These calculated values have been blurred a little, so none is exact

MgO [Fm-3m], Ga migration by the interstitial mechanism, rock-salt, charge +3 by approximate r2SCAN -> migration barrier (in all three dimensions) 0.61 eV
NiSi2 [Fm-3m], vacancy-mediated Re_Ni (V_Ni partner), fluorite-type by approximate r2SCAN (remark: The final single points moved r2SCAN's barrier by +0.30 eV, so it depends on the k-points, or on which electronic state a run finds; In r2SCAN the search met a form with two or more host atoms on other elements' sites, 2.6 eV under the path's top; The r2SCAN search in 96 sites also met a path whose top is at only about 2.8 eV) -> energy barrier for diffusion (excluding formation) (in all three dimensions) 5.03 eV
HfO2 [P21/c], Nb_Hf bound to a nearest-neighbour Hf vacancy [-3], monoclinic by approximate HSE06 -> migration barrier (along [0 0 1]) 3.63 eV